Surrogate-model predictions

LaCuO3(11-20)/TiAl(001) by ML-estimated r2SCAN+rVV10 -> ideal work of separation 6.64 J m-2
Nb3Sn(100)/YAg(110) by ML-estimated r2SCAN+rVV10 -> ideal work of separation 2.81 J m-2
P4/mmm SrNb4O6(001) on Pmna PdP2O6(010) by ML-estimated r2SCAN+rVV10 (remark: this method failed a lab check: work of separation) -> ideal work of separation 1.79 J m-2
Fd-3m LaPt2(110) on Fm-3m LaMg3(110) by ML-estimated r2SCAN+rVV10 -> ideal work of separation 2.72 J m-2
Au(110)/Ti6Ge5(011) by ML-estimated r2SCAN+rVV10 -> ideal work of separation 3.39 J m-2
Pm-3m Ni3Si(110) on Fm-3m Co2FeSi(110) by ML-estimated r2SCAN+rVV10 -> ideal work of separation 4.66 J m-2
hexagonal C(0001)/LiGa(111) by ML-estimated r2SCAN+rVV10 -> ideal work of separation 0.51 J m-2
Nb(110) on TaSi2(10−11) (C40 structure) by ML-estimated r2SCAN+rVV10 (remark: this method has passed no lab check, and failed one on pairs that react) -> ideal work of separation 4.01 J m-2